# Machine-learning estimates for materials that may not exist

* RbCaN [Pnma]: ML-GW (G0W0 from r2SCAN) predicted lowest direct energy gap with spin–orbit effects 2.60 eV
* AlClO3Zn2 [P21/c], 300 K: ML-r²SCAN κ_ph ∥ c 3.8 W/mK
* CuZn(110)–WB(112) interface: ML-r2SCAN+rVV10 (remark: this method failed a lab check) W_adh (upper limit 2 × metal surface energy) 3.15 J/m2
* Ca4P8Sr [C2/m], 300 K: ML-r²SCAN anharmonic phonon line width in % of frequency (heat-capacity-weighted average) 1.17
* Rh2TaZn [I4/mmm]: ML-r²SCAN lightness (L*) 76.7
* Cu3O11Ta3Ti [C222], 300 K: ML-r2SCAN+U anharmonic phonon line width in % of frequency (heat-capacity-weighted average) 5.75
* SbScSe6Y4 [P-6m2]: ML-r2SCAN+rVV10 reflectance at 550 nm 24.8 %
* AlIr2Si [P21/m]: ML-r²SCAN lowest volume plasmon energy E_p 22.9 eV
* SrGa2O(BO3)2 [R32]: ML-r2SCAN shifted to the HSE06 gap absorption threshold for vertical transitions at α = 10 μm⁻¹ 6.91 eV
* C2Mo3NbP2 [P3m1]: ML-r²SCAN average elastic wave velocity v_m 5.02 km/s
* Na3TmU2N6 [C2/m]: ML-r²SCAN (remark: 4f levels left out) r2SCAN gap without SOC 1.44 eV
* SrCuAlTe3 [P21/m]: ML-r2SCAN+rVV10 shifted to the HSE06 gap η_max of an ideal 0.5 μm thick solar cell (direct transitions only) 20.1 %
* MoPd14Si [Pmmm]: ML-r²SCAN E(lowest non-FM order) − E(FM) 0 meV per magnetic atom
* Cr2I9Na3 [R-3c]: ML-r2SCAN+U+rVV10 m*_h,∥c 1.51 m_0
* La6Ag5P4Pd3Se3 [R3m]: ML-r²SCAN tensile modulus 88 GPa
* K2S4Te [C2/m], neutral S vacancy: ML-r2SCAN+rVV10 net magnetic moment of the vacancy supercell relative to the pristine supercell -0.001 Bohr magnetons